Formula, Space group, Functional, Result
NiP₃Se₂Zn₂, "P6₃/mmc, No. 194", ML-r2SCAN, rms Fermi velocity 4.58 ×10⁵ m/s
GeP₃Sc₈Se₄, "R3̄m, No. 166", ML-r2SCAN, reflectance (dip in reflectance) 30.4 %